Approximate values: calculated results with some random noise added.

In the approximate r2SCAN description of Cl migration by the vacancy mechanism in GeO2 (P42/mnm, rutile, on O's site, paired with a vacancy of O, charge +3) (remark: The guest and the vacancy have formal charges of one sign, so they may repel, and be kept together only by the definition), the top of the highest hop in which the guest moves is 0.31 eV.
If approximate r2SCAN is used for Ga migration by the vacancy mechanism in CoSi2 (Fm-3m, fluorite-type, on Co's site, paired with a vacancy of Co), the resulting top of the highest hop in which the guest moves is 3.03 eV.
Turning to diffusion of Si-site As via Si vacancies in Si (-1 charge state, unpaired electrons: 2) (remark: If the spin changes on the way, to 0 unpaired electrons, the barrier in r2SCAN could be as low as 1.15 eV; If the spin changes on the way, to 0 unpaired electrons, the barrier in HSE06 could be as low as 1.19 eV), the approximate HSE06 top of the highest hop in which the guest moves amounts to 0.72 eV.
The approximate HSE06 data give the top of the highest hop in which the guest moves for Si migration by the vacancy mechanism in TiO2 (P42/mnm, rutile, on Ti's site, paired with a vacancy of Ti, charge -4) as 1.8 eV.
The value we adopt for the approximate r2SCAN top of the highest hop in which the guest moves of diffusion of Nb-site Mn via Nb vacancies in Nb is about 0.67 eV.
For diffusion of O-site F via O vacancies in Sc2O3 (scandium oxide) (Ia-3, bixbyite, +3 charge state) (remark: The guest and the vacancy have formal charges of one sign, so they may repel, and be kept together only by the definition), the approximate r2SCAN top of the highest hop in which the guest moves is 0.6 eV.
